Estimated by a model fitted to DFT

When SrIn2O4(100)/SnSe2(0001) is calculated with ML-r2SCAN+rVV10, the work of separation is 0.4 J m⁻².
We ran ML-r2SCAN+rVV10 on AgScO2(01-12)/NiF2(110) and found that its work of separation is 1.5 J m⁻².